Machine-learning estimates, not calculations

## NbRh₃ (100) [Pm3̄m] covered by PtSb (101̄0) [P6₃/mmc]
ML-r²SCAN+rVV10 results
work of separation: 2.84 J/m²

## Ag (111) [Fm3̄m] covered by VTc (100) [Pm3̄m]
ML-r²SCAN+rVV10 results
work of separation: 2.89 J/m²

## RuSb₂ (010) [Pnnm] covered by Pd₄Se (100) [P4̄2₁c]
ML-r²SCAN+rVV10 results
remark: this method failed a lab check: work of separation
work of separation: 2.69 J/m²

## NbN (101̄0) [P6̄m2] covered by NbGe₂ (101̄0) [P6₂22]
ML-r²SCAN+rVV10 results
work of separation: 2.04 J/m²

## Cu (111) on NbN (110)
ML-r²SCAN+rVV10 results
remark: this method has passed no lab check, and failed one on pairs that react
work of separation: 2.95 J/m²

## BaSb₂O₆ (112̄0) [P3̄1m] covered by NiB (010) [Cmcm]
ML-r²SCAN+rVV10 results
remark: this method failed a lab check: work of separation
work of separation: 1.1 J/m²

## CuCl (110) [F4̄3m] covered by Sc₂Se₃ (001) [Fddd]
ML-r²SCAN+rVV10 results
work of separation: 0.91 J/m²

## SrS (100) [Fm3̄m] covered by TaP (001) [I4₁md]
ML-r²SCAN+rVV10 results
remark: this method failed a lab check: work of separation
work of separation: 1.35 J/m²

## Y₂BiO₂ (101) [I4/mmm] covered by TaSi₂ (101̄1) [P6₄22]
ML-r²SCAN+rVV10 results
work of separation: 1.55 J/m²

## Cu₂SiS₃ (010) [Cc] covered by SrTl (100) [Pm3̄m]
ML-r²SCAN+rVV10 results
remark: this method failed a lab check: work of separation
work of separation: 1.77 J/m²

## MgSiN₂ (010) [Pna2₁] covered by ZrB₁₂ (110) [Fm3̄m]
ML-r²SCAN+rVV10 results
remark: this method failed a lab check: work of separation
work of separation: 3.08 J/m²

## LiZn (111) [Fd3̄m] covered by Nb₃Sn (100) [Pm3̄n]
ML-r²SCAN+rVV10 results
work of separation: 2.29 J/m²